Estimates from a network trained on simulations for known or invented materials:

[ML-r2SCAN with HSE06 band edges] LaCuMgSe3 (P21/m), La on Mg's site, in the growth that favours it most (remark: further charges may be stable): formation energy with Fermi level in mid gap = 1.3 eV
[ML-r2SCAN with HSE06 band edges] RbTmO₂ (rubidium thulium oxide) (R3̄m), Cl(O) center, in the growth that favours it most (remark: further charges may be stable): formation energy with Fermi level in mid gap = 2.1 eV